ErZn12 on top of diamond(001) was studied in ML-r2SCAN with HSE06 band edges (remark: this method failed a lab check; 4f levels left out), where its barrier height ΦBn equals 4.6 eV.
HfRu on top of Si(111) was studied in ML-r2SCAN with HSE06 band edges (remark: this method failed a lab check), where its barrier height ΦBn equals 0.4 eV.
Ti2Pd on α-Ga2O3(11-20) was studied in ML-r2SCAN with HSE06 band edges (remark: this method failed a lab check), where its barrier height ΦBn equals 0.2 eV.
NiAs on top of 3C-SiC(001) was studied in ML-r2SCAN with HSE06 band edges (remark: this method failed a lab check), where its barrier height ΦBn equals 0.6 eV.
Within ML-r2SCAN with HSE06 band edges, TiRe on CdSe(000-1) (remark: this method failed a lab check) is found to have a barrier height ΦBn of 0.1 eV.
Within ML-r2SCAN with HSE06 band edges, Ru2P on ZnO(000-1) (remark: this method failed a lab check) is found to have a barrier height ΦBn of 0.1 eV.
RhGe on top of Si(111), with segregated Ga was studied in ML-r2SCAN with HSE06 band edges (remark: this method failed a lab check), where its barrier height ΦBn equals 0.7 eV.
Within ML-r2SCAN with HSE06 band edges, PdPb2 on top of H-terminated diamond(111) (remark: this method failed a lab check) is found to have a barrier height ΦBn of 4.8 eV.
Lu5Si3 on top of BAs(001) was studied in ML-r2SCAN with HSE06 band edges (remark: this method failed a lab check), where its barrier height ΦBn equals 1.0 eV.
Sc3CoC4 on top of AlGaAs2(110) was studied in ML-r2SCAN with HSE06 band edges (remark: this method failed a lab check), where its barrier height ΦBn equals 0.7 eV.
NbN on c-BN(110) was studied in ML-r2SCAN with HSE06 band edges (remark: this method failed a lab check), where its barrier height ΦBn equals 3.3 eV.
Hf5Ge3 on top of diamond(001) was studied in ML-r2SCAN with HSE06 band edges (remark: this method failed a lab check), where its barrier height ΦBn equals 4.0 eV.
ErH2 on top of ZnO(0001) was studied in ML-r2SCAN with HSE06 band edges (remark: this method failed a lab check; 4f levels left out), where its barrier height ΦBn equals -0.4 eV.
Within ML-r2SCAN with HSE06 band edges, Pt3In on top of GaN(10-10) (remark: this method failed a lab check) is found to have a barrier height ΦBn of 1.5 eV.
RhPb on top of ZnSe(110) was studied in ML-r2SCAN with HSE06 band edges (remark: this method failed a lab check), where its barrier height ΦBn equals 1.1 eV.
Within ML-r2SCAN with HSE06 band edges, LaSn3 on top of O-terminated diamond(111) (remark: this method failed a lab check) is found to have a barrier height ΦBn of 4.5 eV.
Within ML-r2SCAN with HSE06 band edges, ScCu2Ga on top of CdS(0001) (remark: this method failed a lab check) is found to have a barrier height ΦBn of -0.3 eV.
Within ML-r2SCAN with HSE06 band edges, IrO2 on H-terminated diamond(111) (remark: this method failed a lab check) is found to have a barrier height ΦBn of 4.9 eV.
Within ML-r2SCAN with HSE06 band edges, TaC on top of Ge(111) (remark: this method failed a lab check) is found to have a barrier height ΦBn of 0.6 eV.
ZrAl3 on top of α-Ga2O3(11-20) was studied in ML-r2SCAN with HSE06 band edges (remark: this method failed a lab check), where its barrier height ΦBn equals 0.0 eV.
Within ML-r2SCAN with HSE06 band edges, CuZn on top of AlP(001) (remark: this method failed a lab check) is found to have a barrier height ΦBn of 0.8 eV.
NbCr2 on top of GaSb(110) was studied in ML-r2SCAN with HSE06 band edges (remark: this method failed a lab check), where its barrier height ΦBn equals 0.3 eV.
Within ML-r2SCAN with HSE06 band edges, HfRu on c-BN(001) (remark: this method failed a lab check) is found to have a barrier height ΦBn of 3.3 eV.
Within ML-r2SCAN with HSE06 band edges, NbTe2 on top of Si(111) (remark: this method failed a lab check) is found to have a barrier height ΦBn of 0.4 eV.